Machine-learning estimates, not calculations

RbLaO2(0001) on ε-GaSe(0001) was studied in ML-predicted r²SCAN+rVV10, where its work of separation equals 0.22 J/m².